Estimates, from a fitted model

Columns: ML-estimated bulk modulus [GPa]; ML-estimated mean atomic volume [Å³]; ML-estimated ΔH_f [eV/atom]; ML-estimated shear modulus [GPa]; ML-estimated total thermal conductivity [W m⁻¹ K⁻¹]
Ge0.2Ca0.8O2 | 100, 12.7, -2.19, 37.3, 2.3
PdIn2Se4 | 31, 26, -0.55, 15.1, 1.9
Al0.0539In0.4851Nb3Te4 | 73, 25, -0.53, 34.0, 1.5
In2O7Zn2 | 170, 11.6, -1.48, 59, 5.8
Fe0.6Ti1.4O3 | 170, 11.1, -2.84, 62, 3.1
Cu3Y | 90, 16.3, -0.21, 30.9, 30
C2O7Ti2 | 64, 11.2, -2.34, 36.3, 4.6
Mg0.49Sc0.0048Al0.4782Ti0.027O | 160, 9.9, -3.03, 97, 9
Dy0.12Pm1.88O3 | 140, 16.1, -3.78, 57, 3.2
BrGe2 [P6/mmm] | 24, 26, -0.32, 13.6, 2.4
RbCa0.85Mn0.15F3 | 54, 17.3, -3.61, 28.3, 2.0
Sb3Tm4 | 74, 27, -1.10, 37.1, 3.8
Fe3GaInO15P3 | 110, 11.8, -2.18, 53, 3.9
AlNi9Zr2 | 180, 12.6, -0.46, 78, 12
GeTe4Y2 [R-3m] | 39, 31, -1.15, 21.5, 1.0
Au0.2Pd0.8S2 | 45, 19.3, -0.22, 24.0, 10
Ag3CaCl2I3 | 22, 30, -1.01, 7.2, 0.24
Ce2Hf2O7 [Fd-3m] | 180, 13.8, -3.89, 84, 2.8
Cr5Er6 | 58, 22, 0.03, 25.6, 2.7
MgPPd | 110, 15.8, -0.72, 44.1, 14
InS3Y | 59, 24, -1.54, 23.8, 1.9
Te4Ti3 | 54, 24, -0.85, 34.0, 1.5
Ca0.9Mg0.1O | 120, 13.4, -3.27, 80, 10
Zn0.666Mg0.074Fe0.18Mn0.08Al1.99O4 | 210, 9.6, -3.06, 102, 7.4